Q: What does ML-DFT (r2SCAN) give for MoO3·H2O (space group P-1)?
A: The electronic permittivity is 3.40.

Q: What does ML-hybrid DFT (HSE06) give for Mg2Mn6HgGe3Te6S6 (space group Fmm2)?
A: The electronic permittivity is 7.93.